ML estimates for real and hypothetical materials

amorphous Pd77Ba13Zr10 oxide / ML-r2SCAN+rVV10 (remark: a learned potential made the glass) / formation energy -1.44 eV/atom
CaFe2O4-type BaDy2O4, temperature: 300 / ML-DFT (r2SCAN) / directionally averaged lattice thermal conductivity κl at room temperature for a monoisotopic composition (Peierls–Boltzmann equation, r2SCAN) 5.7 W/m-K